Learned estimates of DFT results for known or invented materials:

ML-hybrid DFT (HSE06) gives S vacancy in K3SbS3 in R3m (remark: further charges may be stable) a (+/0) level relative to the valence band maximum of 1.3 eV.
ML-r2SCAN with HSE06 band edges gives La on Ca's site in SrCaSn in Pnma (remark: further charges may be stable) a (+/0) level relative to the valence band maximum of 0.6 eV.
ML-r2SCAN+rVV10 with HSE06 band edges gives a Ni dopant on an Al site in AlAs2In in P-4m2 (remark: further charges may be stable) a (+/0) level relative to the valence band maximum of 0.1 eV.
ML-DD-RSH-CAM predicts that In on Cd's site in MgCd2Se2S in Cmc21 (remark: further charges may be stable) has a (+/0) level relative to the valence band maximum of 3.1 eV.
ML-hybrid DFT (HSE06) predicts that a S antisite on the Lu site in HfLu2S6Sn in Pmc21 (remark: further charges may be stable) has a (+/0) level relative to the valence band maximum of 0.4 eV.
ML-hybrid DFT (HSE06) predicts that interstitial O in YNbO4 (yttrium orthoniobate) in I41/amd (remark: further charges may be stable) has a (+/0) level relative to the valence band maximum of 0.9 eV.
ML-hybrid DFT (HSE06) gives Si on Ga's site in GaAs in F-43m (remark: further charges may be stable) a (+/0) level relative to the valence band maximum of 1.4 eV.
ML-DD-RSH-CAM gives a vacant S site in Y2O2S (yttrium oxide sulfide) in P63/mmc (remark: further charges may be stable) a (+/0) level relative to the valence band maximum of 3.4 eV.
ML-r2SCAN+rVV10 with HSE06 band edges predicts that an O dopant on an As site in AsBaPS4 in P21/m (remark: further charges may be stable) has a (+/0) level relative to the valence band maximum of 1.0 eV.
ML-DD-RSH-CAM gives a Si dopant on an Al site in Al2Ba3O6 in I4/mmm (remark: further charges may be stable) a (+/0) level relative to the valence band maximum of 4.1 eV.
ML-r2SCAN+rVV10 with HSE06 band edges gives a vacant F site in CsFS2Th in P21/m (remark: further charges may be stable) a (+/0) level relative to the valence band maximum of 3.2 eV.
ML-r2SCAN with HSE06 band edges predicts that a Bi antisite on the Ga site in Bi2Ga4O9 in Pbam (remark: further charges may be stable) has a (+/0) level relative to the valence band maximum of 1.9 eV.
ML-DD-RSH-CAM predicts that a vacant Te site in BiSbTe4Tl2 in P2/m (remark: further charges may be stable) has a (+/0) level relative to the valence band maximum of 0.3 eV.
ML-DD-RSH-CAM predicts that a Mg dopant on a Li site in Li2O2Pd in Immm (remark: further charges may be stable) has a (+/0) level relative to the valence band maximum of 3.0 eV.
ML-r2SCAN with HSE06 band edges predicts that a Nd dopant on a Sn site in stannite-type copper zinc tin sulfide (remark: further charges may be stable; 4f levels left out) has a (+/0) level relative to the valence band maximum of 0.1 eV.
ML-r2SCAN with HSE06 band edges predicts that a Sm dopant on a Sr site in N6SiSr7 in Pbcn (remark: further charges may be stable; 4f levels left out) has a (+/0) level relative to the valence band maximum of 2.2 eV.
ML-r2SCAN with HSE06 band edges predicts that a Hg antisite on the Ag site in AgCuHgSiTe4 in Fmm2 (remark: further charges may be stable) has a (+/0) level relative to the valence band maximum of 0.6 eV.
ML-hybrid DFT (HSE06) gives W on Ta's site in Ra4Ta2O9 in P63/m (remark: further charges may be stable) a (+/0) level relative to the valence band maximum of 4.0 eV.
ML-r2SCAN with HSE06 band edges predicts that interstitial H in CdCu2SSe3Si in Pmn21 (remark: further charges may be stable) has a (+/0) level relative to the valence band maximum of 0.9 eV.
ML-r2SCAN with HSE06 band edges predicts that a Pd dopant on a Ca site in CaO4Zn3 in Cm (remark: further charges may be stable) has a (+/0) level relative to the valence band maximum of 1.6 eV.
ML-r2SCAN with HSE06 band edges predicts that a Nd dopant on a Na site in H6Na2Pt in Fm-3m (remark: further charges may be stable; 4f levels left out) has a (+/0) level relative to the valence band maximum of 4.2 eV.
ML-r2SCAN with HSE06 band edges gives a Si dopant on an As site in As4Cu6S12Zn3 in R3 (remark: further charges may be stable) a (+/0) level relative to the valence band maximum of 0.1 eV.
ML-r2SCAN+rVV10 with HSE06 band edges gives a Zr dopant on a Bi site in Bi2O4Sr in C2/m (remark: further charges may be stable) a (+/0) level relative to the valence band maximum of 3.4 eV.
ML-r2SCAN with HSE06 band edges gives C on P's site in NaP in P212121 (remark: further charges may be stable) a (+/0) level relative to the valence band maximum of 0.4 eV.
ML-r2SCAN+rVV10 with HSE06 band edges gives a Sn dopant on a Sb site in NaSb in P21/c (remark: further charges may be stable) a (+/0) level relative to the valence band maximum of 0.1 eV.
ML-DD-RSH-CAM predicts that Se vacancy in Ba5Se4O in Immm (remark: further charges may be stable) has a (+/0) level relative to the valence band maximum of 3.3 eV.
ML-hybrid DFT (HSE06) predicts that a Cl dopant on an O site in maricite-type AgMgO4V (remark: further charges may be stable) has a (+/0) level relative to the valence band maximum of 2.1 eV.
ML-r2SCAN+rVV10 with HSE06 band edges gives an As antisite on the Ge site in ZnGeAs2 (zinc germanium diarsenide) in I-42d (remark: further charges may be stable) a (+/0) level relative to the valence band maximum of 0.8 eV.
ML-DD-RSH-CAM predicts that a Zr dopant on an Ac site in AcHgOTe in P21/c (remark: further charges may be stable) has a (+/0) level relative to the valence band maximum of 1.5 eV.
ML-r2SCAN with HSE06 band edges predicts that F vacancy in CaCF in C2/m (remark: further charges may be stable) has a (+/0) level relative to the valence band maximum of 4.1 eV.
ML-DD-RSH-CAM predicts that a Se antisite on the Ge site in As2Ga5Ge3Se5Si2 in P21/c (remark: further charges may be stable) has a (+/0) level relative to the valence band maximum of 0.7 eV.